# Predictions of a model fitted to DFT (not simulated directly)

Calculations on SnCuIrMg (P-6) with ML-r²SCAN+rVV10 yield a shear modulus G of 45.0 GPa.
Calculations on La$_6$GeO$_2$Te$_3$ (C2/m) with ML-r²SCAN+rVV10 yield a shear modulus G of 35.1 GPa.
With ML-DFT-PBEsol, we obtain for Cs$_8$Os$_3$Mo (P6$_3$/mmc) a shear modulus G of 4.70 GPa.
Calculations on GaNiLi$_3$ (R3m) with ML-DFT (r2SCAN) yield a shear modulus G of 22.6 GPa.
With ML-DFT (r2SCAN), we obtain for EuLiSn (Pnma) a shear modulus G of 26.8 GPa.
Calculations on C$_9$H$_{11}$N$_3$O$_2$S (Pba2) with ML-r²SCAN+rVV10 yield a shear modulus G of 5.6 GPa.
With ML-DFT (r2SCAN), we obtain for Pt$_7$SnAl$_2$Th (P2$_1$) a shear modulus G of 55 GPa.
With ML-DFT (r2SCAN), we obtain for PdY$_2$Li$_2$Ba$_2$F$_{16}$ (P1) a shear modulus G of 24.8 GPa.